| compound | symmetry | functional | result |
|---|---|---|---|
| copper indium oxide | R3̄m | ML-DFT-HSE06 | electronic permittivity 4.40 |
| AgCuGa₂Te₂Se₂ | C2 | ML-r2SCAN and r2SCAN+rVV10 | electronic permittivity 10.0 |
| Zr3H8C3N2O2 | P2 | ML-DFT-r2SCAN | electronic permittivity by r2SCAN 4.82 |
| Mg₆Cd₆Sn₁₂SbP₂₃ | P1 | ML-DFT-r2SCAN | electronic permittivity by r2SCAN 9.5 |